# Output of a DFT surrogate for possibly hypothetical materials

monoclinic rubidium lithium aluminum oxide (Rb2LiAlO3) (C2) by ML-r²SCAN -> hole density of states mass 11 m_e
monoclinic AgZnSbS3 (Cc) by ML-r²SCAN -> hole density of states mass 2.1 m_e
Si9H8O4S (P-1) by ML-r2SCAN+rVV10 -> hole density of states mass 3.9 m_e
BaLuCo4O7 (Pna21) by ML-r2SCAN+U -> hole density of states mass 8 m_e
triclinic CrW3(AsO4)6 (P1) by ML-r2SCAN+U -> hole density of states mass 9 m_e
Se15H11BF2N2 (C2/c) by ML-r2SCAN+rVV10 -> hole density of states mass 4 m_e
tetragonal K3Rb9Te4S2 (P-42m) by ML-r2SCAN+rVV10 -> hole density of states mass 7 m_e
ZnAt2 (P42/nmc) by ML-r2SCAN+rVV10 -> hole density of states mass 1.8 m_e
monoclinic Ag2GeS3 (Pm) by ML-r²SCAN -> hole density of states mass 1.8 m_e
cubic Cr4B6O13 (I-43m) by ML-r2SCAN+U -> hole density of states mass 22 m_e
monoclinic NaTl2Cr3CdPb2Cl18 (P21/c) by ML-r2SCAN+U+rVV10 -> hole density of states mass 4 m_e
K3CrF6 (C2/m) by ML-r2SCAN+U -> hole density of states mass 28 m_e
monoclinic B2MoSiO8 (P21/c) by ML-r²SCAN -> hole density of states mass 9 m_e
rhombohedral silver scandium zirconium sulfide (Ag3Sc3ZrS8) (R-3m) by ML-r²SCAN -> hole density of states mass 1.6 m_e
triclinic TeO3 (tellurium trioxide) (P-1) by ML-r²SCAN -> hole density of states mass 11 m_e
monoclinic YNbO4 (yttrium niobate) (P2/m) by ML-r2SCAN+U+rVV10 -> hole density of states mass 3.4 m_e
GeAsSi (P21) by ML-r2SCAN+rVV10 -> hole density of states mass 0.8 m_e
rhombohedral cadmium rhenium plutonium oxide (Cd2RePuO6) (R-3) by ML-r2SCAN+U -> hole density of states mass 3.1 m_e
Si29H32N4O4 (I-4) by ML-r2SCAN+rVV10 -> hole density of states mass 6 m_e
Sr2TiGeO6 (Fm-3m) by ML-r²SCAN -> hole density of states mass 6 m_e
trigonal lithium potassium sodium arsenide (Li3KNa2As2) (P3m1) by ML-r2SCAN+rVV10 -> hole density of states mass 2.5 m_e
CoGeSe3 (R-3) by ML-r2SCAN+U -> hole density of states mass 4 m_e
Na2LiAc3Se6 (C2/m) by ML-r2SCAN+rVV10 -> hole density of states mass 3.1 m_e
trigonal Zn3TiS2F6 (P-3m1) by ML-r²SCAN -> hole density of states mass 7 m_e
monoclinic strontium nickel oxide (SrNi2O3) (Cc) by ML-r²SCAN -> hole density of states mass 4 m_e
orthorhombic potassium lithium cadmium bromide (K2LiCdBr5) (Cmc21) by ML-r2SCAN+rVV10 -> hole density of states mass 6 m_e
BaTl2NiF6 (P21/c) by ML-r2SCAN+U -> hole density of states mass 5 m_e
monoclinic CsKRbTlBr6 (P21/c) by ML-r2SCAN+rVV10 -> hole density of states mass 12 m_e
orthorhombic Zn7H10ClI (Pca21) by ML-r2SCAN+rVV10 -> hole density of states mass 2.2 m_e
monoclinic magnesium cobalt manganese fluoride (MgCoMnF6) (C2/c) by ML-r2SCAN+U -> hole density of states mass 11 m_e
Ba2PbThO6 (R-3) by ML-r²SCAN -> hole density of states mass 6 m_e
triclinic (CNS3Br)(IrF6) (P-1) by ML-r2SCAN+rVV10 -> hole density of states mass 7 m_e